Estimated by a model fitted to DFT

| Crystal | Method | Remark | Work of separation W_sep [J/m2] |
|---|---|---|---|
| ThP(100) [Fm-3m] deposited on BaZnF4(110) [Cmc2_1] | ML-r2SCAN+rVV10 | this method failed a lab check: work of separation | 1.18 |
| I4/mmm Ba2SnO4(001) on P21/c Ag2SiS3(001) | ML-r2SCAN+rVV10 | - | 0.6 |